LaInSi (No. 12); ML-DFT-HSE06; estimated VBM–CBM gap: 0.00 eV
Cs2RbIrCl6 (Fm-3m); ML-DFT-HSE06; estimated VBM–CBM gap: 3.62 eV
Si6Ge9S20 (No. 14); ML-HSE06+D3; estimated VBM–CBM gap: 2.55 eV
HgGaAlSiAs4 (No. 82); ML-DFT-HSE06; estimated VBM–CBM gap: 1.38 eV
LuBi7Sb8O32 (No. 5); ML-DD-RSH-CAM with spin-orbit coupling; estimated VBM–CBM gap: 4.70 eV
Li2TcBr6 (No. 148); ML-DFT-HSE06; estimated VBM–CBM gap: 2.59 eV
Al8AsP7Se3S21 (P1); ML-DD-r2SCANH with spin-orbit coupling; estimated VBM–CBM gap: 3.10 eV
Tl2Rh2LaSe6 (No. 12); ML-DFT-HSE06; estimated VBM–CBM gap: 0.00 eV